Predictions of a model fitted to DFT for materials that may not exist (not simulated directly)

GaN8Ti7 in Fm-3m, V_N migration, path: the easiest by ML-r2SCAN on a learned potential's paths => barrier height for migration 3.15 eV
Te3W in P63/mmc, V_Te migration, path: the easiest by ML-r2SCAN on a learned potential's paths => barrier height for migration 0.87 eV